Estimated by a model fitted to DFT

[surrogate r2SCAN+rVV10] SnTe(110) deposited on BeSiN₂(010): work of separation (WoS) = 0.7 J/m²
[surrogate r2SCAN+rVV10] tetragonal YSi₂(001) deposited on SnO₂(100) (remark: this method failed a lab check: work of separation): work of separation (WoS) = 1.9 J/m²
[surrogate r2SCAN+rVV10] V₅Si₃(110) deposited on PtSb(101̄0): work of separation (WoS) = 3 J/m²
[surrogate r2SCAN+rVV10] Sc(0001) on Nb2O5(110) (B-type pentoxide structure) (remark: this method failed a lab check: a work of adhesion's change between two substrates): interfacial cleavage energy = 3.8 J/m²
[surrogate r2SCAN+rVV10] HoTl(100) deposited on Ti(0001): work of separation (WoS) = 3.2 J/m²
[surrogate r2SCAN+rVV10] Pnma Cr3C2(100) on F-43m TiNiSn(110) (remark: this method failed a lab check: work of separation): work of separation (WoS) = 3.9 J/m²
[surrogate r2SCAN+rVV10] cubic TaN(100) deposited on NbGa₃(001): work of separation (WoS) = 2.3 J/m²
[surrogate r2SCAN+rVV10] Mo(110) on Pd₂Si(112̄1) (Fe2P type) (remark: this method has passed no lab check, and failed one on pairs that react): interfacial cleavage energy = 4 J/m²
[surrogate r2SCAN+rVV10] Au(111) on Si₂N₂O(010) (sinoite type) (remark: this method failed its lab check): interfacial cleavage energy = 1.2 J/m²
[surrogate r2SCAN+rVV10] Nb₂AlC(0001) deposited on BaCu₂S₂(101) (remark: this method failed a lab check: work of separation): work of separation (WoS) = 3.1 J/m²
[surrogate r2SCAN+rVV10] Al(001) on LaGaO3(100) (orthorhombic perovskite structure) (remark: this method failed a lab check: a work of adhesion's change between two substrates): interfacial cleavage energy = 1.6 J/m²
[surrogate r2SCAN+rVV10] Fm-3m Fe3Si(100) on Pnnm In4Se3(010) (remark: this method failed a lab check: work of separation): work of separation (WoS) = 1.6 J/m²